Formula	Symmetry	Method	Lightness in the CIE L*a*b* color space
Al4Ga3PdSr2	#115	ML-r²SCAN	80.0
Zn2Sb3Ir3Rh8	Pm	ML-r²SCAN	82.0
InIr6Sb	#123	ML-r²SCAN	83.4
Hf2AgAu	P4mm	ML-r²SCAN	77.0
BaPtAgBi2	P21/m	ML-r2SCAN+rVV10	71.0
Ru3InLa2	#156	ML-r²SCAN	79.7
Pt3Co3V2	#143	ML-r²SCAN	84.7
VScB3	#41	ML-r²SCAN	74.6
Cu2GeTe4	#146	ML-r²SCAN	60.2
Pt7Mo3Nb2Ca28C7	#99	ML-r²SCAN	73.3
Ni4Ba11Ge6	#12	ML-r²SCAN	71.2
Sn7Ga6Al2Ca8Ba7	#189	ML-r²SCAN	74.9
SbAu3	Pmmn	ML-r²SCAN	86.2
Pt2RuTa	#123	ML-r²SCAN	81.9
In9Ru2Sr	#191	ML-r²SCAN	81.1
Nd4Sr4B3P	#191	ML-r²SCAN	71.7